AlP0.75As0.25–GaP0.875As0.125 heterointerface, coherently strained to (001)-oriented AlP | ML-HSE06 + SOC (remark: this method failed a lab check) | valence-band edge of AlAs0.25P0.75 above that of GaAs0.125P0.875 -0.49 eV
rhombohedral Ni3Li5Se8 (R-3m) | ML-r2SCAN+rVV10 | unscreened plasma frequency 2.32 eV
triclinic KC4O3SF9 (P-1) | ML-r2SCAN+rVV10 | bulk elastic modulus 13.5 GPa
amorphous In33Se10Te57 | ML-r2SCAN with HSE06's shift (remark: a learned potential made the glass; this method failed a lab check) | predicted optical band gap (Tauc) 0.90 eV
tetragonal InZn2AgS4 (I-42m), (001) facet, from the bulk band edges | ML-r2SCAN | E_vac − E_VBM 5.67 eV
C2/c Nb2O5(001) on Cmcm AgCuS(010) | ML-r2SCAN+rVV10 with HSE06 band edges | valence-band edge of Nb2O5 above that of AgCuS -3.12 eV
CaSnO3/NaTaO3 on LSAT(001) | an ML model of a dielectric-dependent hybrid + SOC (remark: this method failed a lab check) | conduction-band edge of NaTaO3 above that of CaSnO3 -0.51 eV
amorphous Ta91Al9 oxide | ML-r2SCAN+rVV10 (remark: a learned potential made the glass) | modulus of elasticity 91 GPa